{"formula": "MgS0.25Se0.6875Te0.0625/Cd0.8125Mg0.1875S0.8125Te0.1875 on InP(001)", "xc": "ML-HSE06 with spin–orbit coupling", "remark": "this method failed a lab check", "hole barrier from the first layer into the second [eV]": -0.45}
{"formula": "Sr2YSbO6", "sg": "Pcca", "case": "(010) surface", "xc": "ML-r²SCAN+U", "surface energy [J/m2]": 1.33}
{"formula": "gallium/GeSn (Sn content 3.125%) heterojunction grown on GaAs(001)", "xc": "ML-HSE06 with spin–orbit coupling", "remark": "this method failed a lab check", "hole barrier from the first layer into the second [eV]": -0.45}
{"formula": "Rb2WSe4", "sg": "Pnma", "case": "(100) surface, from the bulk band edges", "xc": "ML-r²SCAN+rVV10", "ionization potential [eV]": 4.91}
{"formula": "Hg0.25Mg0.75S0.4375Se0.5625/gallium antimonide heterojunction grown on In0.0625Ga0.9375Sb(001)", "xc": "ML-HSE06 with spin–orbit coupling", "remark": "this method failed a lab check", "hole barrier from the first layer into the second [eV]": -1.78}
{"formula": "rhombohedral K2Ta4O11", "sg": "R-3c", "case": "oxygen vacancy, Δμ at the growth limit of lowest defect ΔHf", "xc": "ML-r²SCAN with HSE06 band edges", "remark": "further charges may be stable", "formation energy with Fermi level in mid gap [eV]": -1.08}
{"formula": "trigonal Sr3SiSn3Ge2Pd6", "sg": "P-31m", "xc": "ML-r2SCAN meta-GGA", "bulk modulus [GPa]": 79}
{"formula": "Rb2PdSi5S12", "sg": "I4/mcm", "case": "(101) surface", "xc": "ML-r2SCAN meta-GGA", "ionization potential [eV]": 5.12}
{"formula": "WC on Ge(110)", "xc": "ML-r2SCAN meta-GGA", "interface energy [J/m²]": 2.57}
{"formula": "tetragonal Cs5Fe4(AsO4)5(SeO4)", "sg": "I-4c2", "case": "neutral oxygen vacancy, O-rich conditions", "xc": "ML-r²SCAN+rVV10", "formation energy [eV]": 1.19}
{"formula": "trigonal K2HfF6", "sg": "P-3m1", "xc": "ML-HSE06, on the structure from r²SCAN0", "electronic permittivity in HSE06": 2.06}
{"formula": "Si0.47Al0.47Y0.06O0.96N0.517 glass", "xc": "ML-HSE06 hybrid DFT", "remark": "a learned potential made the glass", "predicted gap with tail states [eV]": 4.38}
{"formula": "Sc6Zr2HC6Se", "sg": "Fm-3m", "xc": "ML-DFT (PBEsol)", "shear modulus [GPa]": 114}
{"formula": "Ba6Os2SeN6", "sg": "R-3", "case": "(01-12) surface", "xc": "ML-r2SCAN meta-GGA", "work function [eV]": 2.16}
{"formula": "Zr4Si12Te84 glass", "xc": "ML-r2SCAN meta-GGA", "remark": "a learned potential made the glass", "static dielectric constant": 24.6}
{"formula": "largely disordered SnIr on amorphous Al2O3 with 2 O/nm² between them", "xc": "ML-r2SCAN meta-GGA", "remark": "a learned potential made the glass; this method failed a lab check", "effective work function [eV]": 4.80}
{"formula": "IrGa5", "sg": "F-43m", "xc": "ML-r2SCAN meta-GGA", "shear modulus [GPa]": 34.7}
{"formula": "Fm-3m Au(110) on Pmc21 InGaN2(110) [wurtzite (10-10)], fit 4", "xc": "ML-r²SCAN+rVV10", "remark": "this method failed a lab check", "work of separation [J/m²]": 1.79}
{"formula": "Nd6Al4Ni3Mo9", "sg": "Cmc21", "xc": "ML-r2SCAN meta-GGA", "bulk modulus [GPa]": 113}
{"formula": "orthorhombic BaY2S4", "sg": "Pnma", "xc": "ML-HSE06 hybrid DFT", "predicted band gap [eV]": 2.69}
{"formula": "bilayer Mg2Se", "xc": "ML-r²SCAN+rVV10", "remark": "this method failed a lab check", "work of separation [J/m²]": 0.334}
{"formula": "monoclinic Ni3Sb2Te2", "sg": "C2/m", "xc": "ML-r2SCAN meta-GGA", "bulk modulus [GPa]": 82}
{"formula": "trigonal LiCdAl2Te4", "sg": "P-3m1", "case": "(0001) slab", "xc": "ML-r2SCAN meta-GGA", "surface energy [J/m2]": 0.11}
{"formula": "monoclinic C17H20O", "sg": "Cc", "xc": "ML-r²SCAN+rVV10", "hole mass [m_e]": 10.9}